Approximate values from a learned model for known or invented materials (not first-principles results)

ML-r²SCAN run on durangite (NaAlAsO4F) finished: mean phonon frequency = 416 cm-1
ML-r²SCAN run on Mn2Al3V4Ni4Ru3 in P3m1 finished: interband ε2 (1.5 eV) = 35.0